Machine-learning estimates, not calculations

Calculations on the CoPt(101) [P4/mmm]/TaB2(10-12) [P6/mmm] interface with ML-r2SCAN+rVV10 yield a separation work of 3.59 J/m^2.